Estimates, from a fitted model

Columns: ML-estimated band gap [eV]; ML-estimated formation energy [eV/at.]
MoS1.95O0.05 (P4_2/mnm, tetragonal) 1.81, -0.96
SnS0.93Se1.07 1.56, -0.47
RbBa2(AsO3)5 4.69, -1.97
Cd2GeS4 (I-4, tetragonal) 2.78, -0.66
Ca2TmVO6 2.85, -3.31
Hg0.03Cd0.97TeSb0.01 (F-43m, cubic) 1.32, -0.47
KLaMnS3 2.37, -1.80
Ag2Se4O11 3.08, -0.67